amorphous SiO$_{2}$/HfO$_{2}$ with a mixed-oxide dipole layer (75% Dy, 25% Yb) by ML-DFT-r2SCAN (remark: a learned potential made the glass; this method failed a lab check; the HfO2 is largely crystalline) => change in threshold voltage -0.37 V
amorphous SiO$_{2}$/HfO$_{2}$ with a mixed-oxide dipole layer (75% Ce, 25% Te) by ML-DFT-r2SCAN (remark: a learned potential made the glass; this method failed a lab check; the HfO2 is largely crystalline) => change in threshold voltage -0.56 V
amorphous SiO$_{2}$/HfO$_{2}$ with a mixed-oxide dipole layer (75% Tl, 25% Ta) by ML-DFT-r2SCAN (remark: a learned potential made the glass; this method failed a lab check; the HfO2 is largely crystalline) => change in threshold voltage -0.97 V
amorphous SiO$_{2}$/HfO$_{2}$ with a mixed-oxide dipole layer (50% V, 50% Y) by ML-DFT-r2SCAN (remark: a learned potential made the glass; this method failed a lab check; the HfO2 is largely crystalline) => change in threshold voltage -0.24 V
amorphous SiO2/HfO2 with an oxide layer of 75% P and 25% Tc by ML-DFT-r2SCAN (remark: a learned potential made the glass; this method failed a lab check; the HfO2 is largely crystalline) => change in threshold voltage -0.46 V
amorphous SiO$_{2}$/HfO$_{2}$ with a mixed-oxide dipole layer (75% V, 25% Ba) by ML-DFT-r2SCAN (remark: a learned potential made the glass; this method failed a lab check; the HfO2 is largely crystalline) => change in threshold voltage -0.59 V
amorphous SiO2/HfO2 with an oxide layer of 50% B and 50% Yb by ML-DFT-r2SCAN (remark: a learned potential made the glass; this method failed a lab check; the HfO2 is largely crystalline) => change in threshold voltage -0.20 V
amorphous SiO2/HfO2 with an oxide layer of 75% Tb and 25% Mg by ML-DFT-r2SCAN (remark: a learned potential made the glass; this method failed a lab check; the HfO2 is largely crystalline) => change in threshold voltage -0.41 V